Surrogate-model predictions for materials that may not exist.

| Formula | Symmetry | System | Theory | Diffusion barrier [eV] |
|---|---|---|---|---|
| tetragonal Cu3Bi2YO4Cl | P4mm, No. 99 | Y vacancy hopping, ion charge: 3, path: the easiest | ML-HSE06 on a learned potential's paths | 3.04 |
| Sr2SiO4 | Cmce | O migration by the vacancy mechanism, charge: -2, path: the easiest | ML-HSE06 on a learned potential's paths | 0.57 |
| MgIn5Ga6SnP13 | Pnma | Sn migration by the vacancy mechanism, charge: 3, path: the easiest | ML-r2SCAN+rVV10 on a learned potential's paths | 1.87 |
| ZrCo2O3 | P4/mmm | Zr migration by the vacancy mechanism, path: the easiest | ML-r2SCAN on a learned potential's paths | 2.44 |